Estimated by a model fitted to DFT

A nearest-neighbor pair of Ga at an O site and a Fe atom occupying an Al site in α-Al2O3 (R-3c) was studied in ML-predicted HSE06 (remark: shallow levels aren't counted), where its +3/+2 thermodynamic level (from VBM) equals 2.12 eV.
Within ML-predicted HSE06, the nearest-neighbour pair of Nb substituting for Hf and La occupying one Hf site in polar orthorhombic HfO2 (remark: shallow levels aren't counted) is found to have a ε(-1/-2) referenced to the valence band edge of 4.67 eV.